Machine-learning estimates, not calculations

silicon, S on Si's site next to Ta on Si's site by estimated HSE06 => binding energy of the 0 complex 1.42 eV
α-Al2O3, C in place of one O atom paired with a Nb_Al substitution by ML-estimated HSE06 => charge-conserving binding energy for C_O(-1) + Nb_Al(+1) → C_O–Nb_Al(0) 2.69 eV